Predictions of a model fitted to DFT for materials that may not exist:

[ML-DFT-r2SCAN] Ni5Sn7 (space group #107): D(EF) = 0.369 per eV per atom